Properties predicted by machine learning for possibly hypothetical materials (not first-principles results).

K3Rb2SiHO5 in R3 | ML-DFT (r2SCAN) | rigidity modulus 14 GPa
SiO2/HfO2 (amorphous, oxide dipole layer with Na/P = 75/25) | ML-DFT (r2SCAN) (remark: a learned potential made the glass; this method failed a lab check; the HfO2 is largely crystalline) | threshold voltage shift -1.28 V
La2Au2Cr3O10 in Cmce, #64 | ML-hybrid DFT (HSE06) | estimated bandgap 0.5 eV
K2AgAuO4 (001) in Amm2, #38 | ML-RPBE | RPBE adsorption energy of O 3.2 eV
RbAl5O7(OH)2 in P21/c, #14 | ML-DFT (r2SCAN) | electron effective mass m* 0.5 mₑ
Hf12Ni57Ir3B (001) in Cm, #8 | an ML model of the study of adsorption in HSE06 (starting from r2SCAN's structures) | adsorption energy E_ads of O at the HSE06 level -0.3 eV
Ga8SbAs7 in F-43m, Y on Ga's site | ML-r2SCAN with HSE06 band edges (remark: further charges may be stable) | transition level ε(-/0) measured from the VBM 1.3 eV
RbF(100)/Th2N2Te(101), lattice match 2 | ML-r2SCAN+rVV10 with HSE06 band edges | VBO (RbF − Th2N2Te) -5.6 eV
TiSn6BrF17 in Cmcm, #63 | ML-r2SCAN+rVV10 | bulk modulus K 25 GPa
Mo (molybdenum) in Im-3m, #229, isolated Nb solute atom | ML-DFT (r2SCAN) | heat of solution ΔH_sol from the pure element -0.5 eV
film of RbF(100) on CrB(010) | ML-r2SCAN+rVV10 (remark: this method failed a lab check) | work of interfacial separation 0.8 J/m2
Mg3Au6Cd (10-2) in P21/m, #11 | ML-DFT (r2SCAN) | WF 4.4 eV
RbAl2F7 in Fdd2, #43 | ML-r2SCAN+U and HSE06 | ε∞ 1.9
CdF2(111) (fluorite structure) covered by Cu(111) | ML-r2SCAN+rVV10 (remark: this method failed a lab check) | work of separation (WoS) 0.8 J/m2
La2SiO4(CN2) in P-1, #2 | ML-DFT (r2SCAN) | enthalpy of formation -2.6 eV per atom
amorphous germanium-tellurium-sulfur (36 at.% Ge, 30 at.% Te and 34 at.% S) | ML-r2SCAN with HSE06's shift (remark: a learned potential made the glass; this method failed a lab check) | estimated optical band gap Eg from the Tauc plot 0.9 eV